Properties predicted by machine learning for possibly hypothetical materials:

1. Fm-3m Rb2Te(110) on F-43m CdSe(110): ML-r²SCAN+rVV10 potential step due to the interface dipole -1.98 eV
2. Sn5RhY (P4/mmm): ML-r2SCAN meta-GGA R(550 nm) 62.4 %
3. Ni4Al5 (P41212): ML-r2SCAN meta-GGA maximum Drude plasma frequency 3.76 eV
4. CaLaLiTe3 (C2/m): ML-r²SCAN+rVV10 predicted smallest direct gap including spin–orbit coupling (SOC) 1.27 eV
5. MoNb4V (P-3m1): ML-r2SCAN meta-GGA product of bulk resistivity and mean free path (ρ0λ) along the optimal axis 6.76 ×10⁻¹⁶ Ω m²
6. Ba2YbVO6 (I4/mmm): ML-HSE06 hybrid DFT predicted direct band gap 3.36 eV
7. CuRhZrS4 (P4122): ML-r²SCAN + SOC valence-band spin splitting 0.14 meV
8. IrTi7 (Pnma): ML-r2SCAN meta-GGA absolute value of the spin polarization at EF 0.5 %
9. ZnCo8 (I4/mmm): ML-r2SCAN meta-GGA ε″ (interband, 1.25 eV) 31.0
10. CoLi2Br4 (Cmmm): ML-r²SCAN+U shifted to the HSE06 gap refractive index n in the crystallographic c direction at λ = 589 nm 1.94
11. VCoAs (P4/nmm): ML-r2SCAN meta-GGA average phonon frequency 217 1/cm
12. InAsO4 (Cmcm): ML-r2SCAN meta-GGA r²SCAN energy gap without spin-orbit interaction 2.43 eV
13. AuAg4Sc5 (P4/mmm): ML-r2SCAN meta-GGA width of the hyperbolic frequency range 0.000 eV
14. Ca4DySe10B3 (P1): ML-r2SCAN meta-GGA (remark: 4f levels left out) predicted direct-gap volume deformation potential aV 1.47 eV
15. La2Ni2GeSi (P-3m1): ML-r2SCAN meta-GGA volume-specific absorption cross-section σ_abs/V of a small sphere in H₂O (700–1350 nm) 6.92 μm²/μm³
16. GdKO2 (R-3m): ML-r²SCAN and HSE06 refraction index 1.83